Surrogate-model predictions

Compound  Functional  Remark  Ideal work of separation [J/m^2]
Fd-3m LuIr2(111) on R-3m Ti5Al2C3(0001)  ML-predicted r2SCAN+rVV10  -  5.64
magnesium(0001) in contact with barium sulfate (100)  ML-predicted r2SCAN+rVV10  this method failed a lab check: a work of adhesion's change between two substrates  0.64
monoclinic CuAl(11-2)/cubic sodium telluride (110) stack  ML-predicted r2SCAN+rVV10  this method failed a lab check: work of separation  0.8
orthorhombic tantalum monoboride (010)/tetragonal tungsten disilicide (001) stack  ML-predicted r2SCAN+rVV10  -  5.56
cubic barium fluoride (110)/cubic TaRuSb(110) stack  ML-predicted r2SCAN+rVV10  -  1.21
Fm-3m Al(100) on Fm-3m KBr(100)  ML-predicted r2SCAN+rVV10  this method failed a lab check: work of separation  0.24
Pnnm CuSe2(001) on Fm-3m HfO2(110)  ML-predicted r2SCAN+rVV10  this method failed a lab check: work of separation  0.57
I-42m NiSi3P4(100) on I41/a CaMoO4(001)  ML-predicted r2SCAN+rVV10  -  0.49
tetragonal magnesium hydride (100)/tetragonal BaHfN2(001) stack  ML-predicted r2SCAN+rVV10  -  0.59
cubic rubidium selenide (111)/cubic zirconia(111) stack  ML-predicted r2SCAN+rVV10  -  0.22
I4/mmm In(110) on Pm-3m LuPd(100)  ML-predicted r2SCAN+rVV10  -  2.62
cubic PtSn2(111)/rhombohedral SrNiF6(11-20) stack  ML-predicted r2SCAN+rVV10  this method failed a lab check: work of separation  2.11
rhombohedral KYS2(10-11)/rhombohedral Ge4As2Te7(0001) stack  ML-predicted r2SCAN+rVV10  -  0.23
Pm-3m HfIr3(111) on Cmcm VB(010)  ML-predicted r2SCAN+rVV10  -  5.32
orthorhombic iridium monosilicide (011)/cubic lanthanum nitride (100) stack  ML-predicted r2SCAN+rVV10  this method failed a lab check: work of separation  2.26
Fm-3m LaN(100) on Fm-3m CaS(100)  ML-predicted r2SCAN+rVV10  -  0.52
Cmcm YSi(010) on F-43m ZnS(111)B  ML-predicted r2SCAN+rVV10  this method failed a lab check: work of separation  1.53
rhombohedral Zr3O(10-11)/orthorhombic Sr3P4(110) stack  ML-predicted r2SCAN+rVV10  this method failed a lab check: work of separation  2.76
P4/mmm FeNi(100) on Fm-3m Ir(110)  ML-predicted r2SCAN+rVV10  -  4.95
hexagonal hafnium(10-11)/cubic ScPd3(100) stack  ML-predicted r2SCAN+rVV10  -  4.71
hexagonal rhodium monotelluride (10-10)/cubic sodium(111) stack  ML-predicted r2SCAN+rVV10  -  1.27
titanium(0001) in contact with B-terminated niobium diboride (0001)  ML-predicted r2SCAN+rVV10  this method has passed no lab check, and failed one on pairs that react  7.16
hexagonal LaCu2(10-11)/cubic TmMg(110) stack  ML-predicted r2SCAN+rVV10  -  2.25
hexagonal magnesium diboride (10-10)/cubic zinc sulfide (110) stack  ML-predicted r2SCAN+rVV10  this method failed a lab check: work of separation  1.24